At the ML-r2SCAN+rVV10 level, TiN(001) deposited on ruthenium diboride-structured RuB2(210) (remark: this method failed a lab check) shows a work of adhesion Wad (at most 2γ_metal) of 2.18 J m⁻².
At the ML-r2SCAN+rVV10 level, Nb(110) on YB6(111) (calcium hexaboride structure) (remark: this method failed a lab check) shows a work of adhesion Wad (at most 2γ_metal) of 3.32 J m⁻².